Estimated by a model fitted to DFT

The vanadium interstitial neighboring the Cu interstitial in C (Fd-3m) was studied in ML-DFT-HSE06, where its binding energy Eb for neutral pair from neutral constituents (positive if bound) equals 2.93 eV. In on Mg's site next to Ti on Mg's site in MgO (Fm-3m) was studied in ML-DFT-HSE06, where its binding energy Eb for (In_Mg-Ti_Mg)³⁺ from In_Mg⁺ + Ti_Mg²⁺ (positive if bound) equals -0.83 eV.